Estimated by a model fitted to DFT

Formula; Symmetry; Case; Method; Result
monoclinic HfO2; P21/c; Nb occupying one Hf site and the Na_Hf substitutional defect on neighbouring sites; surrogate HSE06; pair binding energy (Na_Hf(0) + Nb_Hf(+1) → Na_Hf–Nb_Hf(+1)) 0.23 eV
silicon; -; Sb on Si's site next to interstitial Mn; surrogate HSE06; pair binding energy at total charge 0 0.2 eV